formula; functional; remark; result
junction between AlAs and InAsP (P fraction 0.625), pseudomorphic on GaSb(001); ML-HSE06 with spin–orbit coupling; this method failed a lab check; conduction band offset (InAs₀.₃₇₅P₀.₆₂₅ relative to AlAs) -0.5 eV
junction between ZnCdSe (Zn fraction 0.375) and InGaAs (In fraction 0.3125), pseudomorphic on InP(001); ML-HSE06 with spin–orbit coupling; this method failed a lab check; conduction band offset (In₀.₃₁₂₅Ga₀.₆₈₇₅As relative to Zn₀.₃₇₅Cd₀.₆₂₅Se) -0.1 eV
junction between Zn₀.₉₃₇₅Mg₀.₀₆₂₅S₀.₁₂₅Se₀.₈₇₅ and AlGaAs (Al fraction 0.875), pseudomorphic on GaAs(001); ML-HSE06 with spin–orbit coupling; this method failed a lab check; conduction band offset (Al₀.₈₇₅Ga₀.₁₂₅As relative to Zn₀.₉₃₇₅Mg₀.₀₆₂₅S₀.₁₂₅Se₀.₈₇₅) 0.2 eV
junction between SiGe (Ge fraction 0.375) and GeSn (Sn fraction 0.09375), pseudomorphic on Ge(110); ML-HSE06 with spin–orbit coupling; this method failed a lab check; conduction band offset (Ge₀.₉₀₆₂₅Sn₀.₀₉₃₇₅ relative to Si₀.₆₂₅Ge₀.₃₇₅) 0.1 eV
In0.5625Ga0.4375As0.125P0.875/AlAs0.75P0.125Sb0.125 on GaAs(001); ML-HSE06 with spin–orbit coupling; this method failed a lab check; conduction band offset (AlAs₀.₇₅P₀.₁₂₅Sb₀.₁₂₅ relative to In₀.₅₆₂₅Ga₀.₄₃₇₅As₀.₁₂₅P₀.₈₇₅) 0.0 eV
junction between Zn₀.₁₈₇₅Mg₀.₈₁₂₅S₀.₀₆₂₅Se₀.₉₃₇₅ and In₀.₆₂₅Al₀.₃₇₅As₀.₅₆₂₅P₀.₄₃₇₅, pseudomorphic on InP(001); ML-HSE06 with spin–orbit coupling; this method failed a lab check; conduction band offset (In₀.₆₂₅Al₀.₃₇₅As₀.₅₆₂₅P₀.₄₃₇₅ relative to Zn₀.₁₈₇₅Mg₀.₈₁₂₅S₀.₀₆₂₅Se₀.₉₃₇₅) -0.4 eV
junction between InGaAs (In fraction 0.75) and SiGe (Ge fraction 0.90625), pseudomorphic on Ge(110); ML-HSE06 with spin–orbit coupling; this method failed a lab check; conduction band offset (Si₀.₀₉₃₇₅Ge₀.₉₀₆₂₅ relative to In₀.₇₅Ga₀.₂₅As) 0.4 eV
junction between In₀.₆₈₇₅Al₀.₁₂₅Ga₀.₁₈₇₅As₀.₈₇₅Sb₀.₁₂₅ and ZnSTe (Te fraction 0.375), pseudomorphic on InP(110); ML-HSE06 with spin–orbit coupling; this method failed a lab check; conduction band offset (ZnS₀.₆₂₅Te₀.₃₇₅ relative to In₀.₆₈₇₅Al₀.₁₂₅Ga₀.₁₈₇₅As₀.₈₇₅Sb₀.₁₂₅) 0.4 eV
junction between ZnS and Hg₀.₃₁₂₅Zn₀.₆₈₇₅S₀.₅₆₂₅Se₀.₄₃₇₅, pseudomorphic on Ge(110); ML-HSE06 with spin–orbit coupling; this method failed a lab check; conduction band offset (Hg₀.₃₁₂₅Zn₀.₆₈₇₅S₀.₅₆₂₅Se₀.₄₃₇₅ relative to ZnS) -0.7 eV
junction between ZnCdSe (Zn fraction 0.3125) and In₀.₀₆₂₅Al₀.₉₃₇₅As₀.₆₂₅Sb₀.₃₇₅, pseudomorphic on CdTe(001); ML-HSE06 with spin–orbit coupling; this method failed a lab check; conduction band offset (In₀.₀₆₂₅Al₀.₉₃₇₅As₀.₆₂₅Sb₀.₃₇₅ relative to Zn₀.₃₁₂₅Cd₀.₆₈₇₅Se) 0.6 eV
junction between HgMgSe (Hg fraction 0.1875) and InAsP (P fraction 0.75), pseudomorphic on GaAs(110); ML-HSE06 with spin–orbit coupling; this method failed a lab check; conduction band offset (InAs₀.₂₅P₀.₇₅ relative to Hg₀.₁₈₇₅Mg₀.₈₁₂₅Se) -0.1 eV
InAs0.375P0.625/GaSb on AlAs0.125Sb0.875(001); ML-HSE06 with spin–orbit coupling; this method failed a lab check; conduction band offset (GaSb relative to InAs₀.₃₇₅P₀.₆₂₅) 0.6 eV
junction between SiGe (Ge fraction 0.28125) and SiSn (Sn fraction 0.0625), pseudomorphic on GaAs(001); ML-HSE06 with spin–orbit coupling; this method failed a lab check; conduction band offset (Si₀.₉₃₇₅Sn₀.₀₆₂₅ relative to Si₀.₇₁₈₇₅Ge₀.₂₈₁₂₅) -0.1 eV
junction between ZnCdTe (Zn fraction 0.1875) and CdMgTe (Cd fraction 0.8125), pseudomorphic on CdTe(001); ML-HSE06 with spin–orbit coupling; this method failed a lab check; conduction band offset (Cd₀.₈₁₂₅Mg₀.₁₈₇₅Te relative to Zn₀.₁₈₇₅Cd₀.₈₁₂₅Te) 0.1 eV
junction between GaSb and ZnSSe (Se fraction 0.875), pseudomorphic on In₀.₁₂₅Al₀.₈₇₅Sb(110); ML-HSE06 with spin–orbit coupling; this method failed a lab check; conduction band offset (ZnS₀.₁₂₅Se₀.₈₇₅ relative to GaSb) -0.5 eV
Cd0.625Mg0.375S0.5625Te0.4375/AlAs0.8125Sb0.1875 on InAs(110); ML-HSE06 with spin–orbit coupling; this method failed a lab check; conduction band offset (AlAs₀.₈₁₂₅Sb₀.₁₈₇₅ relative to Cd₀.₆₂₅Mg₀.₃₇₅S₀.₅₆₂₅Te₀.₄₃₇₅) 0.3 eV